Neural-network predictions for possibly hypothetical materials (not first-principles results)

[ML-r²SCAN] Ag2CoSbS4 [I-42m], neutral Co vacancy, Co-rich: formation enthalpy = 1.6 eV
[ML-r2SCAN with HSE06 band edges] CaAg on Ge(110) (remark: this method failed a lab check): barrier height ΦBn = 0.6 eV
[an ML model of a dielectric-dependent hybrid with spin–orbit coupling] β-Al0.75Ga1.25O3–β-Al0.75In0.5Ga0.75O3 heterointerface, coherently strained to (010)-oriented β-Al0.75Ga1.25O3 (remark: this method failed a lab check): conduction band offset Ec(second layer) − Ec(first layer) = -0.9 eV
[ML-r2SCAN+rVV10 with HSE06 band edges] K2Mn3S4 [P2/c], S vacancy, in the growth that favours it most (remark: further charges may be stable): formation energy with the Fermi level at midgap = 1.6 eV
[ML-r²SCAN] ordered GdSi0.25Ge0.75BO5 [Cm] (remark: without LO-TO splitting): maximum zone-center phonon frequency (no LO-TO splitting) = 1198 1/cm
[ML-r2SCAN+rVV10] PoO(SeO3) [Pmc21], at 300 K: lattice thermal conductivity without isotope scattering = 1.7 W m-1 K-1
[ML-r²SCAN] Sc2Ca2SiGeTe [R-3m]: K0 = 54 GPa
[ML-r2SCAN with hybrid band edges] amorphous Y0.9Tm0.1O1.5 on 4H-SiC (remark: a learned potential made the glass; this method failed a lab check; 4f levels left out): ΔEc (insulator relative to the semiconductor) = -0.2 eV
[ML-r2SCAN+rVV10 with HSE06 band edges] LiTaO3(11−20) covered by Cu(111): barrier height ΦBn = 1.3 eV
[ML-r²SCAN] Ba23SnMo8O48 [P1], Mo and Sn on each other's sites, charge: 0: swap energy ΔE_swap for two nearby atoms = 0.1 eV
[ML-r²SCAN] Cu2PdY2 (101) surface [P4/mbm]: vacuum work function = 3.2 eV
[ML-r2SCAN+rVV10] orthorhombic NiGe(001)/rock-salt MgO(100) interface (remark: this method failed a lab check): work of separation = 0.7 J m⁻²